Learned estimates of DFT results for possibly hypothetical materials (not simulated directly):

crystal	symmetry	system	theory	remark	result
Ca3CdS4	P4/mmm	-	ML-DFT-r2SCAN	-	estimated energy gap 2.08 eV
Li3Nb2In10Pd5	Amm2	(100) slab	ML-r2SCAN+rVV10	-	work function φ 4.06 eV
stack with a mixed oxide of aluminum (50%) and indium (50%) between amorphous SiO2 and amorphous HfO2	-	-	ML-DFT-r2SCAN	a learned potential made the glass; this method failed a lab check; the HfO2 is largely crystalline	ΔV_th -0.015 V
NbNi5Mo2O14	P1	-	ML-DFT-r2SCAN	-	heat of formation -1.75 eV/atom